Values estimated by a neural network for possibly hypothetical materials

Calculations on Ga on Ge's site in BaGeO3 [C2/c] (in the growth that favours it most) with ML-r2SCAN with HSE06 band edges (remark: further charges may be stable) yield a defect formation enthalpy with the Fermi energy at midgap of 0.66 eV. Calculations on interstitial H in Bi10Mo3O24 [C2] with an ML model of the study of a defect (r2SCAN, against HSE06's band edges, with one trapped carrier's self-interaction removed) (remark: further charges may be stable) yield a mid-gap defect formation energy in the most favourable chemical-potential limit of 0.21 eV.